- V6O13 [C2/m], (31-1) surface: ML-r2SCAN surface energy 0.66 J/m²